{"formula": "AgBa2Co2F11", "sg": "I4/mmm", "xc": "ML-HSE06", "predicted band gap [eV]": 2.3}
{"formula": "Y3Fe4GaO12", "sg": "I-42d", "xc": "ML-HSE06", "predicted band gap [eV]": 3.5}
{"formula": "CsCeBr5", "sg": "C2/c", "xc": "ML-HSE06", "predicted band gap [eV]": 2.3}
{"formula": "Ra2PdTeO6", "sg": "C2/m", "xc": "ML-HSE06", "predicted band gap [eV]": 3.2}
{"formula": "Sr2CaTa3F21", "sg": "P21/m", "xc": "ML-HSE06", "predicted band gap [eV]": 8.0}
{"formula": "Sc3Co3NiSb3S12", "sg": "R3m", "xc": "ML-HSE06", "predicted band gap [eV]": 1.2}
{"formula": "Cd2AsGa", "sg": "P21/c", "xc": "ML-HSE06", "predicted band gap [eV]": 0.0}
{"formula": "FeSc5Te3O18", "sg": "P21/m", "xc": "ML-G0W0 with spin-orbit coupling", "predicted band gap [eV]": 3.8}
{"formula": "Ca24HgZn7O32", "sg": "P-42m", "xc": "ML-DD-r2SCANH with spin-orbit coupling", "predicted band gap [eV]": 4.0}
{"formula": "AGSe", "sg": "I-42d", "xc": "ML-HSE06", "predicted band gap [eV]": 1.4}
{"formula": "Y2CSe", "sg": "R-3m", "xc": "ML-HSE06", "predicted band gap [eV]": 0.2}
{"formula": "HgCdSnS4", "sg": "P-1", "xc": "ML-HSE06", "predicted band gap [eV]": 2.0}
{"formula": "BaNa2SrSi2Ag2O8", "sg": "P213", "xc": "ML-HSE06", "predicted band gap [eV]": 3.6}
{"formula": "YFe3N4", "sg": "Pbcm", "xc": "ML-GW (G₀W₀@r2SCAN)", "predicted band gap [eV]": 1.0}
{"formula": "potassium metasilicate", "sg": "Cmcm", "xc": "ML-HSE06", "predicted band gap [eV]": 5.6}
{"formula": "(In2H6)Br2·2H2O", "sg": "P21/c", "xc": "ML-HSE06", "predicted band gap [eV]": 3.7}
{"formula": "TlMoH2Cl8", "sg": "P-1", "xc": "ML-HSE06", "predicted band gap [eV]": 1.3}
{"formula": "KCaU2O8", "sg": "C2/m", "xc": "ML-HSE06", "predicted band gap [eV]": 2.3}
{"formula": "Ca2NiGa", "sg": "R3m", "xc": "ML-HSE06", "predicted band gap [eV]": 0.0}
{"formula": "Ti3Cr4Sn4GeO22", "sg": "P-1", "xc": "ML-HSE06", "predicted band gap [eV]": 3.5}
{"formula": "TlPu2O6", "sg": "P312", "xc": "ML-HSE06+D3", "predicted band gap [eV]": 1.7}
{"formula": "Rb(NH3)2Br", "sg": "C2/c", "xc": "ML-DD-RSH-CAM with spin-orbit coupling", "predicted band gap [eV]": 7.7}
{"formula": "Dy4In2TeS", "sg": "Cm", "xc": "ML-HSE06", "remark": "4f levels left out", "predicted band gap [eV]": 0.0}
{"formula": "K3TlCd2Sn2S8", "sg": "I-42m", "xc": "ML-HSE06", "predicted band gap [eV]": 2.9}